ML estimates for possibly hypothetical materials (not simulated directly).

Task: estimate the ML-DFT-r2SCAN result for Zr2Pt9Sn (space group C2).
Answer: C33 325 GPa

Task: estimate the ML-DFT-r2SCAN result for tetragonal SiIrMg5 (space group P4/mmm).
Answer: C33 112 GPa

Task: estimate the ML-r²SCAN+U result for monoclinic MoCr(PO4)2 (space group P21/m).
Answer: C33 142 GPa

Task: estimate the ML-DFT-r2SCAN result for hexagonal potassium platinum selenide (KPt2Se3) (space group P63mc).
Answer: C33 23 GPa

Q: What does ML-r²SCAN+rVV10 give for monoclinic Sc4SbAs2Se (space group P2/m)?
A: The C33 is 144 GPa.

Task: estimate the ML-DFT-r2SCAN result for monoclinic Ca-Au-Al compound Ca2Au2Al (space group C2/c).
Answer: C33 90 GPa

Q: What does ML-DFT-r2SCAN give for orthorhombic yttrium rhodium arsenide (YRhAs3) (space group Cmmm)?
A: The C33 is 179 GPa.

Q: What does ML-DFT-r2SCAN give for Ca2RhPtN (space group Cmm2)?
A: The C33 is 240 GPa.

Q: What does ML-r²SCAN+rVV10 give for monoclinic C6H8RbSb5O2 (space group C2/c)?
A: The C33 is 25 GPa.

Q: What does ML-DFT-r2SCAN give for orthorhombic Y-Sn-Nb compound YSn4Nb (space group Cmmm)?
A: The C33 is 131 GPa.

Q: What does ML-r²SCAN+U give for orthorhombic titanium tantalum oxide (TiTaO4) (space group Amm2)?
A: The C33 is 377 GPa.

Q: What does ML-r²SCAN+rVV10 give for triclinic ScTiP2S8 (space group P-1)?
A: The C33 is 34 GPa.

Task: estimate the ML-DFT-r2SCAN result for hexagonal Hf2Ti10Si2N11 (space group P63mc).
Answer: C33 438 GPa

Q: What does ML-DFT-r2SCAN give for tetragonal Sr-Zr compound Sr4Zr (space group P4/nmm)?
A: The C33 is 30 GPa.

Task: estimate the ML-r²SCAN+U+rVV10 result for monoclinic cesium mercury bromide (CsHgBr3) (space group C2/m).
Answer: C33 22 GPa

Q: What does ML-DFT-r2SCAN give for TiS (space group P-6m2)?
A: The C33 is 319 GPa.

Task: estimate the ML-r²SCAN+U result for orthorhombic Sr12Sc2NiIrO17 (space group Pmn21).
Answer: C33 176 GPa

Task: estimate the ML-DFT-r2SCAN result for rhombohedral potassium copper zinc arsenide (K2CuZnAs2) (space group R-3).
Answer: C33 47 GPa

Q: What does ML-DFT-r2SCAN give for hexagonal rhodium tantalum telluride (RhTaTe2) (space group P-6m2)?
A: The C33 is 159 GPa.

Q: What does ML-r²SCAN+rVV10 give for monoclinic Sr2GaGeAs (space group P21/m)?
A: The C33 is 57 GPa.

Q: What does ML-DFT-r2SCAN give for tetragonal Y-Ag-Mg compound YAgMg5 (space group P4/mmm)?
A: The C33 is 69 GPa.

Q: What does ML-DFT-r2SCAN give for tetragonal Ti-Ta compound Ti4Ta (space group I4/m)?
A: The C33 is 154 GPa.

Q: What does ML-DFT-r2SCAN give for hexagonal copper scandium gallium oxide (Cu3Sc2GaO6) (space group P63/mcm)?
A: The C33 is 424 GPa.

Task: estimate the ML-DFT-r2SCAN result for monoclinic Sr9La4Al10CuSn2Pt2 (space group C2/m).
Answer: C33 76 GPa